Values estimated by a neural network for known or invented materials (not calculations)

We ran ML-r2SCAN+rVV10 on AsF3 [Pnma] (remark: without LO-TO splitting) and found that its highest zone-center phonon frequency is 693 cm⁻¹.